Rough figures, taken from calculations and perturbed at random.

The approximate HSE06 hybrid DFT prediction for the binding energy (positive if they attract) (Cl_S(+1) + O_S(0) → Cl_S–O_S(+1)) of the Cl_{S}–O_{S} pair in tungstenite (WS2) (P63/mmc) is about 0.0 eV.
If approximate r²SCAN+rVV10 is used for a film of Os (0001) on MoN (0001) (δ-MoN structure), the resulting work of separation is 4.1 J/m².
With exchange and correlation described by approximate PBE0, the binding energy (positive if they attract) (Ga_Zr(0) + La_Zr(0) → Ga_Zr–La_Zr(0)) for Ga on Zr's site next to La on Zr's site in monoclinic ZrO2 (P21/c) (remark: the host may rearrange around Ga_Zr–La_Zr(0)) is 1.5 eV.
Next is the β-Al0.5In0.25Ga1.25O3/β-AlxIn1−xGaO3 (x = 0.75) heterojunction, pseudomorphic on β-Ga2O3(−201), where approximate dielectric-dependent hybrid + spin-orbit coupling puts the electron barrier from the first layer into the second at 0.17 eV.
Question: For interfacial As-site N in the In0.5Al0.5As/In0.5Ga0.5As(001) heterostructure (1.44 x 10^14 cm^-2), what is the shift of the band offsets (In0.5Al0.5As less In0.5Ga0.5As) in approximate r2SCAN meta-GGA? Answer: 0.03 eV.
For the electron barrier for a tetragonal MoO2 (101)/tetragonal CdZnTe2 (100) [zincblende (110)] Schottky contact (remark: this method failed a lab check: a barrier's change between two metals on one substrate), the approximate r²SCAN+rVV10 with HSE06 band edges value is 0.82 eV.
The hole barrier from the first layer into the second obtained with approximate HSE06 + spin-orbit coupling for In0.375Ga0.625As/In0.875Ga0.125P on InP(001) is 0.52 eV.
What does approximate HSE06 hybrid DFT give for the transition level below conduction band (+2/0) of N on O's site next to interstitial Ga in β-Ga2O3 (C2/m)? about 0.4 eV.
